Estimates from a network trained on simulations

ML-r²SCAN run on Sr6Zn8Ga3Au3 (space group R-3m) (remark: without LO-TO splitting) finished: maximum zone-center phonon frequency (no LO-TO splitting) = 198 1/cm
ML-r2SCAN+rVV10 run on CdMg₂Te₃ (space group Cc, No. 9) (remark: without LO-TO splitting) finished: maximum zone-center phonon frequency (no LO-TO splitting) = 264 1/cm
ML-HSE06 run on BBaIrSe₃ (space group P2₁, No. 4) (remark: without LO-TO splitting) finished: maximum zone-center phonon frequency (no LO-TO splitting) = 836 1/cm
ML-r²SCAN run on Ag₂GaS₄Sb (space group Pmn2₁, No. 31) (remark: without LO-TO splitting) finished: maximum zone-center phonon frequency (no LO-TO splitting) = 363 1/cm